crystal	space group	system	functional	remark	result
trigonal AcScWO₆	P3̄1c	neutral missing W atom (VW), W-rich	ML-r2SCAN meta-GGA	-	formation energy 15.52 eV
monoclinic Ti₆WO₁₅	P2₁/m	at 300 K	ML-r2SCAN meta-GGA	-	isotopically pure lattice thermal conductivity 3.5 W/(m K)
monoclinic BaGa₂Te₄	P2₁	missing Te atom (VTe), in the growth that favours it most	ML-r2SCAN with HSE06 band edges	further charges may be stable	formation energy with Fermi level in mid gap 1.62 eV
orthorhombic ZnSb(100)/rhombohedral Al₂O₃(011̄2) interface	-	-	ML-r2SCAN+rVV10 with HSE06 band edges	-	valence offset (film less substrate) 3.93 eV